L21 Co2FeAl(100)/cubic InAs(110) Schottky contact; ML-r2SCAN+rVV10 with HSE06 band edges (remark: this method failed a lab check); Schottky barrier height for electrons: -0.40 eV